Properties predicted by machine learning for possibly hypothetical materials.

With ML-r²SCAN+rVV10, we obtain for Rb2SnP2 in Ibam (at 300 K) a lattice contribution to thermal conductivity in the isotopically pure limit of 1.16 W/(m·K). With ML-r²SCAN+rVV10 with HSE06 band edges, we obtain for the RuGa2(001) [Fddd]/YCrO3(100) [Pnma] interface a ΔEv (RuGa2 relative to YCrO3) of 2.74 eV.